Approximate values from a learned model for materials that may not exist (not calculations).

| Formula | Space group | Method | Result |
|---|---|---|---|
| KH4C2PO6 | P21, no. 4 | ML-r2SCAN | electronic contribution to the dielectric constant from r2SCAN 2.28 |
| LaAgNb2O7 | I-4m2 | ML-r2SCAN | electronic dielectric constant 4.83 |